Machine-learning estimates, not calculations

Task: estimate the ML-HSE06 result for a Be interstitial beside B in place of one Hf atom in baddeleyite-type HfO2 (remark: shallow levels aren't counted).
Answer: E(-1/-2) − E_VBM 5.23 eV